Calculated results with some random noise added

## 4H-silicon carbide (P6₃mc), (Ga(Si)–Sc(Si)) defect complex
approximate hybrid DFT (HSE06) results
binding energy E_b for neutral pair from neutral constituents (energy cost of separating the pair): 0.42 eV

## BN (P63/mmc), Si migration by the interstitial mechanism, hexagonal, charge +2
approximate hybrid DFT (HSE06) results
energy barrier for migration within the (0 0 1) plane: 0.72 eV

## B3 aluminum arsenide, (O(As)–Hᵢ) defect complex
approximate hybrid DFT (HSE06) results
remark: the host may rearrange around O_As–H_i(-2); at or just beyond a band edge in HSE06
charge-state transition level (-2/0) referenced to the VBM: 2.17 eV

## hafnon (hafnium silicate), P(Si)
approximate hybrid DFT (HSE06) results
remark: some electrons of P_Si(-3) may be the host's own; some electrons of P_Si(-5) may be the host's own; P_Si(-5) may not be converged
charge-state transition level (-5/-3) referenced to the VBM: 6.72 eV

## monoclinic hafnia, (S(O)–Sr(Hf)) defect complex
approximate hybrid DFT (HSE06) results
binding energy E_b for S(O)⁰ + Sr(Hf)⁻² → (S(O)–Sr(Hf))⁻² (energy cost of separating the pair): 0.31 eV

## 2H-molybdenum disulphide, (C(S)–O(S)) defect complex
approximate hybrid DFT (HSE06) results
remark: C_S–O_S(-1) has its parts in two layers; at or just beyond a band edge in HSE06
charge-state transition level (-2/-1) referenced to the VBM: 1.62 eV

## GaAs (F-43m), Zn migration by the vacancy mechanism, zinc-blende, on Ga's site, paired with a vacancy of Ga, charge -4
approximate DFT (r2SCAN) results
remark: The guest and the vacancy have formal charges of one sign, so they may repel, and be kept together only by the definition
energy barrier for three-dimensional migration: 2.27 eV

## β-gallium(III) oxide (C2/m), (Li(Ga)–N(O)) defect complex
approximate hybrid DFT (HSE06) results
remark: Li_Ga–N_O(+5) has rearranged away from the named sites; the host may rearrange around Li_Ga–N_O(+5); Li_Ga–N_O(+5) may not be converged
binding energy E_b for Li(Ga)⁺¹ + N(O)⁺⁴ → (Li(Ga)–N(O))⁺⁵ (energy cost of separating the pair): 3.93 eV

## baddeleyite (zirconium dioxide), (Al(Zr)–Sc(Zr)) defect complex
approximate hybrid DFT (HSE06) results
binding energy E_b for Al(Zr)⁻¹ + Sc(Zr)⁻¹ → (Al(Zr)–Sc(Zr))⁻² (energy cost of separating the pair): -0.52 eV

## α-quartz SiO2 (P3221), Ge on Si's site next to Sn on Si's site
approximate hybrid DFT (HSE06) results
binding energy E_b for Ge(Si)⁰ + Sn(Si)⁰ → (Ge(Si)–Sn(Si))⁰ (energy cost of separating the pair): -0.36 eV

## fluorite-type calcium fluoride (Fm3̄m), diffusion of calcium-site zinc via calcium vacancies, q=-2
approximate DFT (r2SCAN) results
energy barrier for three-dimensional migration: 1.82 eV

## orthorhombic nickel monosilicide (Pnma), migration of the hydrogen interstitial
approximate DFT (r2SCAN) results
E_m along [0 1 0]: 0.2 eV